crystal & symmetry & system & method & remark & result \\
\hline
cubic Sr2CoHfO6 & No. 225 & - & ML-r2SCAN+U & without LO-TO splitting & ω_max(Γ) 803 cm-1 \\
trigonal Ca2Sc3W4Cl2 & No. 164 & - & ML-r2SCAN+rVV10 & - & formation enthalpy -0.6 eV/atom \\
amorphous Ti51Te31As18 & - & - & ML-DFT-r2SCAN & a learned potential made the glass & static dielectric constant 19 \\
GaN(10-10)–Ti3Cu4 interface & - & - & ML-DFT-r2SCAN & - & γ_int -0.3 J m-2 \\
cubic Mn4Ga3Ge3O12Cl & No. 218 & - & ML-DFT-HSE06 & - & predicted E_gap 3.5 eV \\
rhombohedral TiNi2HgO5 & No. 146 & Pm substitutional on Ni & an ML model of the study of a defect (r2SCAN, against HSE06's band edges) & further charges may be stable & ΔH_f of the defect at E_F = E_VBM + E_g/2 in its most favorable growth limit 1.8 eV \\
W & Im-3m & dilute Ru solute & ML-DFT-r2SCAN & - & heat of solution ΔH_sol from the pure element 0.9 eV \\
AlN(10-10) [P6_3mc] with a BaO(100) [Fm-3m] overlayer & - & - & ML-r2SCAN+rVV10 with HSE06 band edges & - & VBO (BaO relative to AlN) -0.4 eV \\